# Surrogate-model predictions for possibly hypothetical materials (not first-principles results)

ML-r2SCAN+rVV10 gives the trigonal Al₂SiTe(0001) surface (P3̄m1, #164) an ionisation energy of 4.64 eV.
ML-DFT-r2SCAN predicts that Sc5Si3 on 4H-SiC(0001) has an interfacial energy of 1.58 J/m².
ML-r2SCAN+rVV10 predicts that Ta₃B₂(110) (P4/mbm) covered by ZrMo₂(110) (Fd3̄m) (remark: this method failed a lab check) has a work of separation W_sep of 5.45 J/m².
ML-r2SCAN+rVV10 with HSE06 band edges gives SrO-terminated SrTiO₃(001) with a CuZn(110) overlayer a barrier height ΦBn of 1.07 eV.
ML-DFT-r2SCAN gives amorphous Fe₀.₆Mo₀.₂₁B₀.₁₉ (remark: a learned potential made the glass) a per-atom formation energy of 0.11 eV/atom.
ML-DFT-r2SCAN predicts that OsW on amorphous Al2O3 (remark: a learned potential made the glass) has a work per unit area to separate the interface without relaxation of 2.37 J/m².
ML-DFT-r2SCAN predicts that tetragonal potassium sodium technetium oxide (KNaTc₂O₆) (P4/mmm, #123) has a bulk resistivity at room temperature of 16.4 μΩ-cm.
ML-DFT-r2SCAN gives hexagonal Rb₃Bi₇O₉S₃ (P6₃, #173) a clamped-ion permittivity ε∞ computed with the r2SCAN functional of 4.58.
ML-r2SCAN+rVV10 gives cubic KBaTa₂Al₂₃O₁₃ (Fm3̄m, #225) an elastic shear modulus of 67 GPa.
ML-r2SCAN+rVV10 gives the MoSSe monolayer (Se side down)/NbS₂ interface an energy per unit area to separate the interface into unrelaxed slabs of 0.36 J/m².
ML-DFT-r2SCAN gives PuC7N8F8 (P21/m) an estimated band gap of 1.16 eV.
ML-DFT-r2SCAN predicts that monoclinic intermetallic Hf₂Pd₃Cu₂ (C2/m, #12) has a plasma energy of 3.73 eV.
ML-r2SCAN with hybrid band edges gives the 4H-SiC/amorphous Pr₀.₇Ti₀.₃O₁.₆₅ interface (remark: a learned potential made the glass; this method failed a lab check; 4f levels left out) a CBM of Pr₀.₇Ti₀.₃O₁.₆₅ relative to 4H-SiC of 0.12 eV.
ML-r2SCAN+rVV10 predicts that Ta0.61Nb0.25Zr0.08Ga0.06Ox glass (remark: a learned potential made the glass) has a per-atom formation energy of -2.98 eV/atom.
ML-DFT-r2SCAN predicts that monoclinic intermetallic HoPtBi₃ (C2/m, #12) has a bulk resistivity at room temperature of 71 μΩ-cm.
ML-DFT-PBEsol gives tetragonal Ba₂NiSbN (P4₂/mnm, #136) a formation energy from the elements of -0.72 eV/atom.
ML-DFT-r2SCAN predicts that amorphous Ca61Ti25Ge7Si7 (remark: a learned potential made the glass; the modulus is about 15% above a fully relaxed glass's) has an E-modulus of 27.6 GPa.
ML-r2SCAN+rVV10 with HSE06 band edges gives P63/mmc MoTe2(0001) on I41/a BaWO4(001) a VBM of MoTe₂ relative to BaWO₄ of 2.92 eV.
ML-r2SCAN with HSE06's shift predicts that amorphous Ga29Sb10S61 (remark: a learned potential made the glass; this method failed a lab check) has an estimated Tauc band gap of 2.17 eV.
ML-DFT-r2SCAN gives a (201) slab of orthorhombic barium titanium oxide (Ba₂Ti₃O₈) (Cmmm, #65) (from the bulk band edges) an ionisation energy of 5.56 eV.
ML-r2SCAN+rVV10 with HSE06 band edges predicts that the HfSe₂ monolayer/Ni(110) interface (remark: this method failed a lab check) has a barrier height ΦBn of 0.27 eV.
ML-r2SCAN+rVV10 predicts that a (210) slab of cubic KBr (potassium bromide) (F4̄3m, #216) has a surface energy σ of 0.22 J/m².
ML-DFT (LDA) predicts that the orthorhombic Sr₂LaCu₂ZnIn₃(001) surface (Cmcm, #63) has a work function Φ of 3.30 eV.
an ML model of a calculation of effective masses (r2SCAN on HSE06's structure, without spin-orbit coupling) gives hexagonal K₄SrSi₃O₉ (P6₄22, #181) a ⟨mh*⟩ of 7.8 mₑ.
ML-r2SCAN, quasi-harmonic to first order predicts that tetragonal ThO₂ (thorium dioxide) (I4₁/amd, #141) has an average linear CTE at 300 K (r2SCAN) of 5.6 ppm/°C.
ML-r2SCAN+rVV10 predicts that Gd₂Sn₂O₇(110) (Fd3̄m) covered by HfW₂(110) (Fd3̄m) (remark: this method failed a lab check) has a work of separation W_sep of 3.03 J/m².
ML-DFT-r2SCAN predicts that the (10-10) surface of Au2TiGa (P63/mmc) has a work function Φ of 4.68 eV.
ML-DFT-r2SCAN predicts that tetragonal AgCrTeF₂ (P4/mmm, #123) has a compression modulus of 82 GPa.
an ML model of the study of adsorption in HSE06 (starting from r2SCAN+rVV10's structures) gives a (511) slab of orthorhombic bismuth cobalt telluride (BiCo₂Te₂) (Cmmm, #65) a H adsorption energy (HSE06) of 0.05 eV.
ML-DFT-r2SCAN predicts that crystalline Mg3Pt on amorphous Al2O3 with 4.5 O/nm² between them (remark: a learned potential made the glass; this method failed a lab check) has a gate electrode EWF of 3.59 eV.
ML-DFT-r2SCAN gives Pd on top of GaP(001) an interfacial energy of -1.42 J/m².
ML-r2SCAN+rVV10 gives monoclinic UAsTe₃ (P2₁/m, #11) an elastic shear modulus of 15.1 GPa.